{"formula": "Pd2CuAg", "sg": "P4/mmm", "xc": "ML-r²SCAN", "electrical resistivity at 300 K [uOhm cm]": 3.38}
{"formula": "LiBi", "sg": "#141", "xc": "ML-r²SCAN", "electrical resistivity at 300 K [uOhm cm]": 30.0}
{"formula": "Mg2Cd5F5", "sg": "#12", "xc": "ML-r²SCAN", "electrical resistivity at 300 K [uOhm cm]": 18.5}
{"formula": "Sr3BN", "sg": "#221", "xc": "ML-GGA-PBEsol", "electrical resistivity at 300 K [uOhm cm]": 37.7}
{"formula": "La4N5", "sg": "#12", "xc": "ML-r²SCAN", "electrical resistivity at 300 K [uOhm cm]": 143}
{"formula": "Mn5CoGe2", "sg": "Amm2", "xc": "ML-r²SCAN", "electrical resistivity at 300 K [uOhm cm]": 64}
{"formula": "Sc3Co8Cu", "sg": "R3m", "xc": "ML-r²SCAN", "electrical resistivity at 300 K [uOhm cm]": 47}
{"formula": "Fe3Cu2Pt10Rh5", "sg": "#132", "xc": "ML-GGA-PBEsol", "electrical resistivity at 300 K [uOhm cm]": 17.0}